Properties predicted by machine learning for materials that may not exist

According to ML-DFT (r2SCAN), TbIrH<sub>3</sub> (space group Cmcm) has a visible light transmission (VLT) through a 10 nm film of 49.7 %.
At the ML-r²SCAN+U and HSE06 level, Ba<sub>2</sub>Mn<sub>4</sub>ZnSiO<sub>10</sub> (space group C222) shows a sum of infrared (IR) band intensities of 11642 km/mol.